Surrogate-model predictions for materials that may not exist (not first-principles results):

We ran ML-r2SCAN+rVV10 and r2SCAN on Tl2Cd5SnTe5O3 in P21 and found that its electron polaron mass is 0.43 m_0.
When CsRa3TaO6 in R-3c is calculated with ML-r²SCAN, the Young's modulus is 78 GPa.
When Ca3Pd4Ga7 in C2/m is calculated with ML-r²SCAN, the unscreened Drude plasma frequency ħω_p is 4.03 eV.
When germanium replacing arsenic (Ge_As) in InLaAs2 in P-4m2 (at the allowed chemical potentials that minimize its formation energy) is calculated with ML-r2SCAN+rVV10 with HSE06 band edges (remark: further charges may be stable), the defect formation energy at the valence band maximum (q = 0) is 1.04 eV.
When Ba2Mn2SO10 in Pbca is calculated with ML-r²SCAN, the cohesive energy including spin-orbit coupling is 5.03 eV/atom.
We ran ML-r2SCAN+rVV10 shifted to the HSE06 gap on Rb4CdAs2 in R-3m and found that its birefringence value (Δn) at λ = 589 nm is 0.96.
When Sr5Al7SiSb6P in C2221 is calculated with ML-r2SCAN+rVV10, the formation enthalpy with spin-orbit coupling is -0.68 eV/atom.
When CaCu4O3 in Pc (T = 300 K) is calculated with ML-r2SCAN+rVV10, the ρc_v is 2.74 MJ/(m³ K).